crystal  symmetry  functional  result
cubic CdSe (110)/cubic GaAs (100) heterointerface, lattice match 2  -  ML-r²SCAN+rVV10 with HSE06 band edges  valence band offset Ev(CdSe) − Ev(GaAs) -0.79 eV
non-crystalline Al0.65Si0.25Sc0.1O1.51N0.08  -  an ML model of a learned potential  ρ 2.85 g/cm3
ZrPt3Al2 intermetallic  P63/mmc  ML-r²SCAN  incompressibility 193 GPa
C10H8N2O5  Ima2  ML-r²SCAN+rVV10  electron effective mass 6.4 mₑ